formula; symmetry; case; theory; remark; result
CaF₂(110)/In₄Sn₃O₁₂(001) interface; -; -; ML-r2SCAN+rVV10 with HSE06 band edges; -; E_v(film) - E_v(substrate) -1.9 eV
largely disordered NiTa on amorphous ZrO2; -; -; ML-r²SCAN; "a learned potential made the glass; this method failed a lab check"; gate electrode EWF 3.8 eV
cubic germanium carbide (GeC); F4̄3m, No. 216; (111) slab; ML-r²SCAN; -; E_vac − E_VBM 5.3 eV
trigonal Mn₄O₉Ta₂; P3̄c1, No. 165; 300 K; ML-r2SCAN+U; -; isotopically pure κ_ph 4 W m-1 K-1
YZn(100)/SiSe₂(010) interface; -; -; ML-r2SCAN+rVV10; this method failed a lab check; work of separation per unit area 2.6 J m⁻²
single-layer MoSe₂ in contact with TiSe₂; -; -; ML-r2SCAN+rVV10; -; unrelaxed separation energy per unit area 0.3 J m⁻²
cubic P₁₂Pd₄Sr; Im3̄, No. 204; P/Pd site exchange, charge: 0; ML-r²SCAN; -; antisite pair formation energy (nearby sites) 1.8 eV
Na2Mg3Fe5O10; P-1; -; ML-r2SCAN+U; -; hole eff. mass 14 mₑ
Sr₂CuO₂Br₂ bilayer; -; -; ML-r2SCAN+rVV10; this method failed a lab check; separation energy per unit area 0.30 J m⁻²
GdOF; P4/nmm; F and O on each other's sites, charge: 0; ML-r2SCAN+rVV10; -; antisite pair formation energy (nearby sites) 0.5 eV
PdSb/a-ZrO₂ interface; -; -; ML-r²SCAN; "a learned potential made the glass; this method failed a lab check"; gate electrode EWF 4.7 eV
Mo2B3; Cmcm; -; ML-r²SCAN; -; shear modulus 187 GPa
tetragonal CoIn₈Y₂; P4/mmm, No. 123; (110) slab; an ML model of the study of adsorption in HSE06 (starting from r2SCAN's structures); -; HSE06 ΔE_ads(O) -0.9 eV
LuBiTe2Se; F-43m; -; ML-r2SCAN+rVV10; -; isotopically pure average lattice thermal conductivity at 300 K (r2SCAN, BTE) 1.5 W m-1 K-1
monoclinic O₇Si₂Zn₂; C2/m, No. 12; -; ML-r2SCAN, without spin-orbit coupling, over all directions; -; CBM effective mass 1.2 mₑ
tetragonal AsPd₁₇Sc₁₈Y₅; P4/mmm, No. 123; (110) slab; ML-r²SCAN; -; E_surf 1.2 J m⁻²
glassy HfSiSrOxNy (Hf:Si:Sr = 66:18:16, O:N = 50:50); -; -; ML-r2SCAN+rVV10; a learned potential made the glass; Young's modulus of elasticity 129 GPa
tetragonal O₁₂Ra₄TiZr₃; P4/mmm, No. 123; -; ML-r²SCAN; without LO-TO splitting; highest Γ-point phonon frequency 758 cm⁻¹
In0.1875Al0.6875Ga0.125N/In0.25Al0.625Ga0.125N on GaN(0001); -; -; ML-HSE06 + spin-orbit coupling; this method failed a lab check; E_c(second layer) - E_c(first layer) -0.2 eV
glassy La₀.₄₆Ta₀.₃Hf₀.₂₄O₁.₉₂; -; -; ML-r2SCAN+rVV10; a learned potential made the glass; mass density ρ_m 7.5 g/cm^3
Au(111) on TaB(111) (CrB structure); -; -; ML-r2SCAN+rVV10; this method failed a lab check; interface separation energy 3.0 J m⁻²
a-SiO₂/HoO_x/a-HfO₂ (3.6×10¹⁴ Ho atoms/cm² in the interlayer); -; -; ML-r²SCAN; "a learned potential made the glass; this method failed a lab check; the HfO2 is largely crystalline"; gate threshold voltage shift -0.34 V
C14H14IN3O2; P-1; -; ML-r2SCAN+rVV10; -; CBM effective mass 7 mₑ
tetragonal B₂CLaPd₂; I4/mmm, No. 139; -; ML-r²SCAN; -; shear modulus 64 GPa
trigonal AlGeP; P3m1, No. 156; selenium atom occupying a phosphorus lattice site; an ML model of the study of a defect (r2SCAN, against HSE06's band edges); further charges may be stable; formation energy of the defect with the Fermi level at mid-gap, under growth conditions that favour it 0.5 eV
In0.1875Al0.8125As0.3125P0.6875/Al0.625Ga0.375As on GaAs0.6875P0.3125(001); -; -; ML-HSE06 + spin-orbit coupling; this method failed a lab check; E_c(second layer) - E_c(first layer) 0.3 eV
SiPd12Ag3; P4/mmm; Ag and Pd on each other's sites, charge: 0; ML-r²SCAN; -; antisite pair formation energy (nearby sites) -0.1 eV
triclinic Al₁₁Sc₄; P1̄, No. 2; (11̄0) slab; ML-r²SCAN; -; E_surf 1.3 J m⁻²
BiLa on amorphous SiO2; -; -; ML-r²SCAN; a learned potential made the glass; unrelaxed interfacial separation energy per unit area 1.2 J m⁻²
PbMgO3; I41/a; Pb migration by the vacancy mechanism, charge: 2, path: the easiest; ML-r2SCAN on a learned potential's paths; -; diffusion barrier 1.7 eV
LiVSb2O8; C2/c; -; ML-r2SCAN+U and HSE06; -; high-frequency relative permittivity 4.6
monoclinic Be₃MgSe₄; Pm, No. 6; (112̄) slab; ML-r²SCAN; -; E_vac − E_VBM 6.2 eV